Neural-network predictions for materials that may not exist:

ML-r²SCAN, quasi-harmonic to first order predicts that PtMg [P4/mmm, No. 123] has a mean linear thermal expansion coefficient at 300 K from r2SCAN of 13 ×10⁻⁶ K⁻¹.
ML-r²SCAN+U gives Cu$_3$Fe$_2$BaO$_6$ [P6$_3$, No. 173] an average linear thermal expansion coefficient at 300 K of 7 ×10⁻⁶ K⁻¹.
ML-r²SCAN, quasi-harmonic to first order predicts that Si$_3$B$_4$N [P$\bar{1}$, No. 2] has a mean linear thermal expansion coefficient at 300 K from r2SCAN of 4 ×10⁻⁶ K⁻¹.
ML-r2SCAN meta-GGA predicts that Zr7AlZn8Ag3 [P2/c] has an average linear thermal expansion coefficient at 300 K of 12 ×10⁻⁶ K⁻¹.
ML-r2SCAN meta-GGA predicts that Mo5Ge3 [I4/mcm] has an average linear thermal expansion coefficient at 300 K of 8 ×10⁻⁶ K⁻¹.
ML-r²SCAN, quasi-harmonic to first order gives TaZrBaKO$_6$ [F$\bar{4}$3m, No. 216] a mean linear thermal expansion coefficient at 300 K from r2SCAN of 7 ×10⁻⁶ K⁻¹.
ML-r²SCAN, quasi-harmonic to first order predicts that Ta$_2$TiB$_2$ [P4/mbm, No. 127] has a mean linear thermal expansion coefficient at 300 K from r2SCAN of 5 ×10⁻⁶ K⁻¹.
ML-r²SCAN, quasi-harmonic to first order gives Mn24Ge8PdC7 [I4/mcm] a mean linear thermal expansion coefficient at 300 K from r2SCAN of 13 ×10⁻⁶ K⁻¹.